Machine-learning estimates, not calculations

[ML-estimated DFT-HSE06] Si-I, interstitial Fe next to interstitial Co: Eb for Fermi energy at the valence band edge (positive if bound) = -0.18 eV
[surrogate DFT-HSE06] wurtzite GaN in #186, interstitial Na next to a substitutional In impurity at the Ga site: Eb for In_Ga⁰ + Na_i⁺ -> (In_Ga-Na_i)⁺ (positive if bound) = 0.07 eV
[estimated DFT-HSE06] InGaZnO4 in #10, substitutional Ti impurity at the Zn site next to Ga on the Zn site, an ordered alloy: Eb for Ga_Zn⁺ + Ti_Zn²⁺ -> (Ga_Zn-Ti_Zn)³⁺ (positive if bound) = -0.66 eV
[ML-predicted DFT-HSE06] alpha-quartz GeO2 in P3121, Cl on O's site next to Mo on Ge's site: Eb for Fermi energy at mid-gap (positive if bound) = 0.06 eV
[ML-DFT-HSE06] zinc-blende Si0.5Ge0.5, substitutional S impurity at the Si site next to a substitutional Bi impurity at the Ge site, an ordered alloy: Eb for Bi_Ge⁺ + S_Si⁰ + e⁻ -> (Bi_Ge-S_Si)⁰ (positive if bound) = 1.02 eV
[surrogate DFT-HSE06] wurtzite AlN in #186, interstitial Ni next to interstitial Ni: Eb for Ni_i⁰ + Ni_i⁺ -> (Ni_i-Ni_i)⁺ (positive if bound) = 0.47 eV
[estimated DFT-HSE06] alpha-Al2O3, substitutional Ta impurity at the Al site next to a substitutional N impurity at the O site: Eb for N_O³⁺ + Ta_Al²⁺ -> (N_O-Ta_Al)⁵⁺ (positive if bound) = -2 eV
[ML-estimated DFT-HSE06] ordered Hf0.5Zr0.5O2 in #7, interstitial Be next to a substitutional As impurity at the Hf site, an ordered alloy: Eb for As_Hf⁻ + Be_i⁰ -> (As_Hf-Be_i)⁻ (positive if bound) = 1.61 eV
[ML-DFT-HSE06] cubic Y2O3 in #206, substitutional N impurity at the O site next to a substitutional Ga impurity at the Y site: Eb for Ga_Y⁰ + N_O⁻ -> (Ga_Y-N_O)⁻ (positive if bound) = 0.57 eV
[ML-DFT-HSE06] cubic CeO2, substitutional W impurity at the Ce site next to a substitutional Hf impurity at the Ce site: Eb for Hf_Ce⁰ + W_Ce⁺ -> (Hf_Ce-W_Ce)⁺ (positive if bound) = 0.26 eV
[ML-estimated DFT-HSE06] monoclinic ZrO2 in #14, substitutional Ga impurity at the Zr site next to a substitutional C impurity at the Zr site: Eb for Fermi level at the host's own trapped hole's level (positive if bound) = 0.81 eV
[ML-DFT-HSE06] ZnTe in F-43m, Zr on Zn's site next to interstitial Te: Eb for neutral defects (positive if bound) = 0.7 eV
[ML-predicted DFT-HSE06] 4H-SiC in P63mc, Ru on C's site next to a vacancy of C: Eb for Ru_C⁰ + V_C⁰ -> (Ru_C-V_C)⁰ (positive if bound) = 2.86 eV
[ML-predicted DFT-HSE06] monoclinic HfO2 in P21/c, W on Hf's site next to interstitial Cr: Eb for W_Hf²⁺ + Cr_i³⁺ -> (W_Hf-Cr_i)⁵⁺ (positive if bound) = -1.08 eV
[ML-predicted DFT-HSE06] alpha-quartz SiO2 in #154, substitutional Zr impurity at the Si site next to a substitutional Sr impurity at the Si site: Eb for Sr_Si²⁻ + Zr_Si⁰ -> (Sr_Si-Zr_Si)²⁻ (positive if bound) = 0.1 eV
[ML-DFT-HSE06] zinc-blende ZnS, substitutional Sr impurity at the Zn site next to a substitutional Be impurity at the Zn site: Eb for Be_Zn⁰ + Sr_Zn⁰ -> (Be_Zn-Sr_Zn)⁰ (positive if bound) = 0.3 eV